Learned estimates of DFT results for real and hypothetical materials.

[an ML model of a dielectric-dependent hybrid+SOC] β-AlIn0.5Ga0.5O3/β-Al0.25In0.5Ga1.25O3 on β-Ga2O3(−201) (remark: this method failed a lab check): conduction-band edge of β-Al0.25In0.5Ga1.25O3 above that of β-AlIn0.5Ga0.5O3 = -0.33 eV
[an ML model of a dielectric-dependent hybrid+SOC] Ca0.5Ba0.5TiO3/SrZr0.5Hf0.5O3 on BaHf0.75Ge0.25O3(001) (remark: this method failed a lab check): conduction-band edge of SrZr0.5Hf0.5O3 above that of Ca0.5Ba0.5TiO3 = 2.13 eV
[an ML model of a dielectric-dependent hybrid+SOC] KTa0.5Nb0.5O3/K0.5Ag0.5NbO3 on LaScO3(001) (remark: this method failed a lab check): conduction-band edge of K0.5Ag0.5NbO3 above that of KTa0.5Nb0.5O3 = -0.23 eV
[an ML model of a dielectric-dependent hybrid+SOC] La0.5Y0.5Al0.25In0.75O3/BiYO3 on SrTiO3(001) (remark: this method failed a lab check): conduction-band edge of BiYO3 above that of La0.5Y0.5Al0.25In0.75O3 = -0.76 eV
[an ML model of a dielectric-dependent hybrid+SOC] β-In2O3/β-Al1.25In0.25Ga0.5O3 on β-Al1.25In0.25Ga0.5O3(−201) (remark: this method failed a lab check): conduction-band edge of β-Al1.25In0.25Ga0.5O3 above that of β-In2O3 = 1.68 eV
[an ML model of a dielectric-dependent hybrid+SOC] β-Al0.5In0.5GaO3/β-Al1.5Ga0.5O3 on β-AlGaO3(010) (remark: this method failed a lab check): conduction-band edge of β-Al1.5Ga0.5O3 above that of β-Al0.5In0.5GaO3 = 1.78 eV
[an ML model of a dielectric-dependent hybrid+SOC] PbTiO3/Sr0.5Pb0.5HfO3 on SrHf0.5Sn0.5O3(001) (remark: this method failed a lab check): conduction-band edge of Sr0.5Pb0.5HfO3 above that of PbTiO3 = 1.74 eV
[an ML model of a dielectric-dependent hybrid+SOC] β-Al1.25Ga0.75O3/β-Al0.75In0.5Ga0.75O3 on β-Al1.5In0.25Ga0.25O3(001) (remark: this method failed a lab check): conduction-band edge of β-Al0.75In0.5Ga0.75O3 above that of β-Al1.25Ga0.75O3 = -1.16 eV
[an ML model of a dielectric-dependent hybrid+SOC] β-AlIn0.5Ga0.5O3/β-Al0.5In0.25Ga1.25O3 on β-Ga2O3(010) (remark: this method failed a lab check): conduction-band edge of β-Al0.5In0.25Ga1.25O3 above that of β-AlIn0.5Ga0.5O3 = 0.19 eV
[an ML model of a dielectric-dependent hybrid+SOC] AgTaO3/La0.5Bi0.5AlO3 on NdGaO3(001) (remark: this method failed a lab check): conduction-band edge of La0.5Bi0.5AlO3 above that of AgTaO3 = 0.58 eV
[an ML model of a dielectric-dependent hybrid+SOC] BiSc0.75In0.25O3/PbSn0.25Ti0.75O3 on PbSnO3(001) (remark: this method failed a lab check): conduction-band edge of PbSn0.25Ti0.75O3 above that of BiSc0.75In0.25O3 = -0.81 eV
[an ML model of a dielectric-dependent hybrid+SOC] BaSnO3/KTaO3 on Ba0.5Pb0.5Zr0.5Ge0.5O3(001) (remark: this method failed a lab check): conduction-band edge of KTaO3 above that of BaSnO3 = 0.68 eV
[an ML model of a dielectric-dependent hybrid+SOC] Ca0.5Pb0.5Sn0.75Ti0.25O3/Ba0.5Sr0.5Zr0.75Sn0.25O3 on SrZr0.5Ti0.5O3(001) (remark: this method failed a lab check): conduction-band edge of Ba0.5Sr0.5Zr0.75Sn0.25O3 above that of Ca0.5Pb0.5Sn0.75Ti0.25O3 = 1.02 eV
[an ML model of a dielectric-dependent hybrid+SOC] BaZrO3/Ba0.5Ca0.5Zr0.25Hf0.75O3 on LaAl0.25Sc0.75O3(001) (remark: this method failed a lab check): conduction-band edge of Ba0.5Ca0.5Zr0.25Hf0.75O3 above that of BaZrO3 = 0.58 eV
[an ML model of a dielectric-dependent hybrid+SOC] KTa0.75Sb0.25O3/SrSnO3 on KNbO3(001) (remark: this method failed a lab check): conduction-band edge of SrSnO3 above that of KTa0.75Sb0.25O3 = 0.18 eV
[an ML model of a dielectric-dependent hybrid+SOC] SrHfO3/KNbO3 on Sr0.5Pb0.5Zr0.75Ti0.25O3(001) (remark: this method failed a lab check): conduction-band edge of KNbO3 above that of SrHfO3 = -3.02 eV
[an ML model of a dielectric-dependent hybrid+SOC] CaTiO3/Ca0.5Pb0.5HfO3 on SrHf0.5Sn0.5O3(001) (remark: this method failed a lab check): conduction-band edge of Ca0.5Pb0.5HfO3 above that of CaTiO3 = 1.65 eV
[an ML model of a dielectric-dependent hybrid+SOC] BiInO3/Sr0.5Pb0.5Hf0.5Ti0.5O3 on Sr0.5Ca0.5Zr0.5Ti0.5O3(001) (remark: this method failed a lab check): conduction-band edge of Sr0.5Pb0.5Hf0.5Ti0.5O3 above that of BiInO3 = -0.09 eV
[an ML model of a dielectric-dependent hybrid+SOC] β-Al0.5In0.5GaO3/β-Al1.5Ga0.5O3 on β-Ga2O3(010) (remark: this method failed a lab check): conduction-band edge of β-Al1.5Ga0.5O3 above that of β-Al0.5In0.5GaO3 = 1.58 eV
[an ML model of a dielectric-dependent hybrid+SOC] K0.5Na0.5TaO3/Y0.5Bi0.5Al0.25Sc0.75O3 on LaScO3(001) (remark: this method failed a lab check): conduction-band edge of Y0.5Bi0.5Al0.25Sc0.75O3 above that of K0.5Na0.5TaO3 = 1.12 eV
[an ML model of a dielectric-dependent hybrid+SOC] β-Al1.25In0.5Ga0.25O3/β-Al0.5Ga1.5O3 on β-Al1.25Ga0.75O3(001) (remark: this method failed a lab check): conduction-band edge of β-Al0.5Ga1.5O3 above that of β-Al1.25In0.5Ga0.25O3 = 0.08 eV
[an ML model of a dielectric-dependent hybrid+SOC] SrHfO3/PbHf0.25Ti0.75O3 on SrTiO3(001) (remark: this method failed a lab check): conduction-band edge of PbHf0.25Ti0.75O3 above that of SrHfO3 = -2.46 eV
[an ML model of a dielectric-dependent hybrid+SOC] β-Al1.25In0.25Ga0.5O3/β-Al1.25In0.5Ga0.25O3 on β-Al0.75In0.5Ga0.75O3(010) (remark: this method failed a lab check): conduction-band edge of β-Al1.25In0.5Ga0.25O3 above that of β-Al1.25In0.25Ga0.5O3 = -0.28 eV
[an ML model of a dielectric-dependent hybrid+SOC] Ca0.5Pb0.5ZrO3/BaZr0.5Sn0.5O3 on Ba0.5Sr0.5Zr0.75Hf0.25O3(001) (remark: this method failed a lab check): conduction-band edge of BaZr0.5Sn0.5O3 above that of Ca0.5Pb0.5ZrO3 = 0.82 eV
[an ML model of a dielectric-dependent hybrid+SOC] PbTiO3/SrHf0.25Sn0.75O3 on SrTi0.75Ge0.25O3(001) (remark: this method failed a lab check): conduction-band edge of SrHf0.25Sn0.75O3 above that of PbTiO3 = 1.55 eV
[an ML model of a dielectric-dependent hybrid+SOC] Ba0.5Ca0.5Sn0.5Ti0.5O3/SrSnO3 on SrTiO3(001) (remark: this method failed a lab check): conduction-band edge of SrSnO3 above that of Ba0.5Ca0.5Sn0.5Ti0.5O3 = -0.82 eV
[an ML model of a dielectric-dependent hybrid+SOC] SrHf0.75Ti0.25O3/BaTiO3 on BiInO3(001) (remark: this method failed a lab check): conduction-band edge of BaTiO3 above that of SrHf0.75Ti0.25O3 = -1.16 eV
[an ML model of a dielectric-dependent hybrid+SOC] β-In0.25Ga1.75O3/β-AlGaO3 on β-Al1.25In0.5Ga0.25O3(−201) (remark: this method failed a lab check): conduction-band edge of β-AlGaO3 above that of β-In0.25Ga1.75O3 = 0.82 eV
[an ML model of a dielectric-dependent hybrid+SOC] BaHf0.75Ti0.25O3/CaHf0.25Sn0.75O3 on LSAT(001) (remark: this method failed a lab check): conduction-band edge of CaHf0.25Sn0.75O3 above that of BaHf0.75Ti0.25O3 = 0.92 eV
[an ML model of a dielectric-dependent hybrid+SOC] Sr0.5Ca0.5SnO3/SrHf0.25Sn0.75O3 on BiLuO3(001) (remark: this method failed a lab check): conduction-band edge of SrHf0.25Sn0.75O3 above that of Sr0.5Ca0.5SnO3 = 0.91 eV
[an ML model of a dielectric-dependent hybrid+SOC] Sr0.5Ca0.5TiO3/KTaO3 on PbSnO3(001) (remark: this method failed a lab check): conduction-band edge of KTaO3 above that of Sr0.5Ca0.5TiO3 = -0.04 eV
[an ML model of a dielectric-dependent hybrid+SOC] AgNbO3/SrSn0.5Ti0.5O3 on GdScO3(001) (remark: this method failed a lab check): conduction-band edge of SrSn0.5Ti0.5O3 above that of AgNbO3 = 1.85 eV